Estimates, from a fitted model

Columns: ML-estimated band gap [eV]; ML-estimated linear thermal expansion coefficient [10⁻⁶ K⁻¹]; ML-estimated bulk modulus [GPa]; ML-estimated volume per atom [Å³]
SrReH9 is 3.73 24.7 26 9.66
VPb2O4 is 1.97 15.3 37 16.15
Bi1.8In0.2Se3 is 0.61 15.4 43 28.1
Hf0.25Cu2Ge0.75S3 is 1.83 8.8 72 18.93
Rb0.98K0.02PrSe2 is 2.91 16.5 36 32.6
AgGa0.2In0.8Te2 is 1.05 7.6 36 32.1
B1.9Ga0.1PdO4 is 2.96 4.3 200 9.26
ordered Sn0.5Si0.5S2 is 3.11 11.0 20 24.7
Ba3Nb6Ge4O26 is 3.62 5.7 80 14.21
Ba2NaCu3O5 is 1.02 15.5 71 15.18
Rb2SnIBr5 is 2.20 38.6 12 36.1
NiCd5S6 is 1.99 9.1 65 22.4
Zn2AlAgS4 is 3.25 6.8 75 20.3
Sr3BH5ClO7 is 5.95 19.2 53 12.17
CsHf3O9 is 4.65 8.8 110 15.01
EuSiHgSe4 is 2.16 12.9 37 26.9
Al0.96Ga0.04Se is 2.36 12.2 32 24.3
Na3Al0.6B0.4Se3 is 2.93 26.9 22 24.8
Bi2GdTe4F is 0.39 17.2 41 29.5
SrBiPO5 is 3.74 12.1 67 14.29
KCl4AuO12 is 3.14 38.8 16 15.61
TlB0.6In0.4Te2 is 0.94 16.3 23 29.3
CoInO2 is 1.56 9.5 150 12.13
Ba5Sn2As6 is 0.46 13.9 40 32.5
As2Se2.92S0.08 is 1.88 23.2 18 25.8
Na2WSe4 (space group I-42m) is 1.85 28.4 16 27.9
Ga1.98Al0.02HgSe4 (space group I-4) is 1.96 9.3 41 25.2
Tm2Fe4O9 is 1.85 8.6 160 11.59
Tl2Sn3Br8 is 3.02 30.0 18 32.0
K3Ga3Sn7Se20 is 1.96 15.0 22 29.1
Sn2SeSbSI3 is 1.56 21.5 21 33.4
Zn0.9S0.85Ga0.1P0.15 is 2.73 8.0 74 19.80